Estimates from a network trained on simulations for known or invented materials

crystal; symmetry; case; theory; remark; (1+/0) thermodynamic transition level above the valence band edge [eV]
triclinic Al17O21As3; P1, #1; arsenic vacancy; ML-r2SCAN with HSE06 band edges; further charges may be stable; 3.04
Er3CuSnS7; P63; Ti on Er's site; ML-HSE06; "further charges may be stable; 4f levels left out"; 1.05
Hf2SiN4; P21/c; interstitial N; ML-r2SCAN with HSE06 band edges; further charges may be stable; 1.07
LuBiO3; C2/c; Cl on O's site; ML-r2SCAN with HSE06 band edges; further charges may be stable; 3.28
triclinic HfZr3O8; P1, #1; nitrogen-on-oxygen substitution; ML-r2SCAN with HSE06 band edges; further charges may be stable; 1.77
hexagonal aluminum antimonide (AlSb); P6_3mc, #186; terbium-on-aluminum substitution; ML-HSE06; "further charges may be stable; 4f levels left out"; 0.01
monoclinic Ba2SrWO6; C2/m, #12; fluorine-on-oxygen substitution; ML-r2SCAN with HSE06 band edges; further charges may be stable; 3.78
tetragonal CdZnSi2P4; I-4, #82; arsenic-on-silicon substitution; ML-HSE06; further charges may be stable; 1.63